ML-r2SCAN+rVV10 with HSE06 band edges predicts that monolayer PdSe2 on Ti2CCl2 (remark: this method failed a lab check) has an electron barrier of 1.02 eV.
ML-r2SCAN predicts that RhMgCa (space group P-1) has a plasma frequency of 3.24 eV.
ML-r2SCAN+rVV10 with HSE06 band edges predicts that Pm-3n Mo$_{3}$Si(111)/R-3m GeSb$_{2}$Te$_{4}$(0001) (remark: this method failed a lab check) has an electron barrier of 0.06 eV.
ML-r2SCAN with HSE06 band edges gives ZrVSi on top of Ge(110) (remark: this method failed a lab check) an electron barrier of 0.50 eV.
ML-r2SCAN with HSE06 band edges predicts that FeB4 on ZnO(10-10) (remark: this method failed a lab check) has an electron barrier of -0.21 eV.
ML-r2SCAN+rVV10 gives MgCu$_{2}$GeSe$_{4}$ (space group Pmn2$_{1}$) a formation energy of -0.56 eV/atom.
ML-r2SCAN gives CoLi$_{2}$GeS$_{4}$ (space group Pc) (at T = 300 K) an isotopically pure lattice thermal conductivity of 10.0 W/(m K).
ML-r2SCAN gives the (100) facet of PbK$_{2}$O$_{3}$ (space group Cmc2$_{1}$) an ionization potential of 3.90 eV.